Estimated by a model fitted to DFT

## 2H-MoS2, complex of Hf on the Mo site and a P_S substitution
ML-predicted HSE06 results
remark: shallow levels aren't counted
position of the -2/-3 level above the VBM: 1.23 eV

## cubic BN, Mo on B's site next to interstitial Cu
estimated HSE06 results
remark: shallow levels aren't counted
ε(+4/+3) − E_V: 0.42 eV

## zinc-blende GaP, substitutional Re on the Ga site and C on the P sublattice on neighbouring sites
ML-HSE06 results
remark: shallow levels aren't counted
ε(+1/0) − E_V: 0.85 eV

## 4H-SiC [P63mc], F on C's site next to interstitial vanadium (V, which isn't a vacancy)
surrogate HSE results
remark: shallow levels aren't counted
transition level above valence band (+2/+1): 1.52 eV

## silicon, 1NN complex of one Cu atom in an interstitial position with substitutional P on the Si site
ML-estimated HSE06 results
remark: shallow levels aren't counted
+1/0 thermodynamic level (from VBM): 0.74 eV

## zinc-blende BAs, In on the B sublattice paired with Ba on the B sublattice at nearest-neighbour distance
estimated HSE06 results
remark: shallow levels aren't counted
transition level above valence band (0/-1): 1.16 eV

## 2H-WS2 [P63/mmc], Sc atom occupying a W site next to Ti replacing a W atom
ML-estimated HSE06 results
remark: shallow levels aren't counted
-1/-2 charge-state transition energy above the VBM: 0.58 eV

## Hf0.5Zr0.5O2 in hafnia's polar orthorhombic form, with Hf and Zr in alternate (001) planes, Y occupying one Zr site immediately neighbouring Lu at a site normally held by Zr
ML-predicted HSE06 results
remark: shallow levels aren't counted
transition level for 0/-2 relative to the VBM: 1.04 eV

## α-Al2O3 [R-3c], Ga on O's site next to Re on Al's site
ML-HSE06 results
remark: shallow levels aren't counted
transition level for 0/-1 relative to the VBM: 5.09 eV

## zinc-blende GaAs, nearest-neighbor pair of a Cr atom at an interstitial site and Ag in place of one Ga atom
estimated HSE06 results
remark: shallow levels aren't counted
(0/-1) level measured from the valence band maximum: 0.81 eV

## diamond-cubic Ge [Fd-3m], As on Ge's site next to interstitial vanadium (V, which isn't a vacancy)
ML-estimated hybrid DFT (HSE06) results
remark: shallow levels aren't counted
(1+/0) donor level above the valence band: 0.54 eV

## monoclinic ZrO2, La in place of one Zr atom paired with a Ni atom at an interstitial site
ML-estimated HSE06 results
remark: shallow levels aren't counted
+3/+2 level, VBM-referenced: 0.34 eV

## wurtzite GaN, nearest-neighbor pair of Nb replacing a Ga atom and substitutional Cd on the Ga sublattice
surrogate HSE06 results
remark: shallow levels aren't counted
+1/0 charge-state transition energy above the VBM: 2.54 eV

## wurtzite BeO, Li on Be's site next to interstitial F
estimated HSE06 results
remark: shallow levels aren't counted
thermodynamic charge transition level (-1/-2) from the valence band: 3.26 eV

## monoclinic HfO2, F in place of one O atom paired with a Mn interstitial
estimated HSE06 results
remark: shallow levels aren't counted
(+2/+1) level measured from the valence band maximum: 3.13 eV

## w-AlN, C substituting for Al adjacent to the Fe-on-Al substitution
ML-HSE06 results
remark: shallow levels aren't counted
thermodynamic charge transition level (+2/+1) from the valence band: 0.32 eV